Neural-network predictions for known or invented materials.

With ML-r²SCAN, we obtain for Pd2Ag4Au3 in C2/m an imaginary part of the interband dielectric function at 3 eV of 8.
With ML-r²SCAN, we obtain for LuNi4Ag in R3m an imaginary part of the interband dielectric function at 3 eV of 10.